Estimates from a network trained on simulations for materials that may not exist

Ba8HfAs2Pd2Pt6 (C2/m) was studied in ML-r2SCAN, where its lowest free-carrier plasma energy equals 1.0 eV. Within ML-r2SCAN, Ni2ZrHfSe5S5 (I-4m2) is found to have a lowest free-carrier plasma energy of 0.6 eV. Ga2PdBaCa (Imm2) was studied in ML-r2SCAN, where its lowest free-carrier plasma energy equals 2.7 eV. Y2SiAs (R-3m) was studied in ML-r²SCAN+rVV10, where its lowest free-carrier plasma energy equals 3.0 eV. Within ML-r2SCAN, TaW2V3 (P422) is found to have a lowest free-carrier plasma energy of 5.1 eV. Within ML-r2SCAN, SrAgZn (P4/nmm) is found to have a lowest free-carrier plasma energy of 3.3 eV. Al3Au6Ba (P1) was studied in ML-r2SCAN, where its lowest free-carrier plasma energy equals 3.1 eV. Within ML-r2SCAN, Mg5Pt2Ga5 (C2/m) is found to have a lowest free-carrier plasma energy of 4.6 eV. AuIr2Hf (P4/mmm) was studied in ML-r2SCAN, where its lowest free-carrier plasma energy equals 3.9 eV. Within ML-r2SCAN, In2Zn3Y3 (Cmcm) is found to have a lowest free-carrier plasma energy of 2.4 eV. Zr3HfSi4 (Pm) was studied in ML-r2SCAN, where its lowest free-carrier plasma energy equals 2.6 eV. Cu2Pt3Pd4 (C2/m) was studied in ML-r2SCAN, where its lowest free-carrier plasma energy equals 3.5 eV. Within ML-r²SCAN+rVV10, Sc5As4Te (Immm) is found to have a lowest free-carrier plasma energy of 2.8 eV. Within ML-r2SCAN, Zn3Pd2Ca4 (C2/m) is found to have a lowest free-carrier plasma energy of 3.1 eV. Within ML-r2SCAN, Hf12In4TeRu (P-62m) is found to have a lowest free-carrier plasma energy of 1.6 eV. CoO2InOs (P4/mmm) was studied in ML-r2SCAN, where its lowest free-carrier plasma energy equals 2.0 eV.